Surrogate-model predictions (not first-principles results):

We ran an ML model of a dielectric-dependent hybrid + SOC on lead titanate/BaSn₀.₂₅Ti₀.₇₅O₃, coherently strained to (001)-oriented Ba₀.₅Pb₀.₅Zr₀.₅Ge₀.₅O₃ (remark: this method failed a lab check) and found that its valence band offset ΔEv (positive if lower in BaSn₀.₂₅Ti₀.₇₅O₃) is 1.07 eV.